Surrogate-model predictions (not simulated directly)

ML-LDA gives the (101) surface of Co5AlTe2 (I4/mmm) an E_vac − E_F of 4.7 eV.
ML-r2SCAN predicts that the (001) ThTa5Si3N3 surface (P21/m) has an E_vac − E_F of 3.1 eV.
ML-r2SCAN predicts that Ag9Si2O8I (C2/m) has a predicted E_gap of 0.7 eV.
ML-r2SCAN with HSE06's shift gives non-crystalline GaTeSe (atomic ratio Ga:Te:Se = 6:84:10) (remark: a learned potential made the glass; this method failed a lab check) a predicted Tauc bandgap E_g of 0.5 eV.